Estimates, from a fitted model

Columns: ML-estimated melting point [K]; ML-estimated Debye θ [kelvins]; ML-estimated formation energy [eV/atom]
InIr, 1800, 228, -0.20
Er6HfS11, 1800, 286, -2.21
tin palladium chloride (Sn2PdCl6), 500, 156, -1.02
intermetallic MgPt2, 1800, 268, -0.60
Br4K2Mn, 800, 162, -1.72
Cs2Ti2GeS6, 1100, 218, -1.36
MnS0.4Te0.6, 1300, 203, -0.71
NaAu, 920, 177, -0.28